Rough figures, taken from calculations and perturbed at random

With approximate HSE06 hybrid DFT, we obtain for the Ga–Ge complex (Ga_Zr–Ge_Zr) in monoclinic ZrO2 a binding energy for neutral pair from neutral constituents (energy released on pairing) of 0.04 eV.
Calculations on the Hf–H complex (Hf_Al–H_i) in alpha-Al2O3 [R-3c] with approximate HSE06 hybrid DFT yield a binding energy for neutral pair from neutral constituents (energy released on pairing) of 4.34 eV.
With approximate HSE06 hybrid DFT, we obtain for Ga on Si's site next to interstitial Li in α-quartz SiO2 [P3221] (remark: Ga_Si–Li_i can rearrange into a lower defect) a binding energy for Fermi energy at the valence band edge (energy released on pairing) of 0.36 eV.
With approximate HSE06 hybrid DFT, we obtain for the F–La complex (F_O–La_Hf) in o-HfO2 [Pca2_1] a binding energy for neutral pair from neutral constituents (energy released on pairing) of 5.11 eV.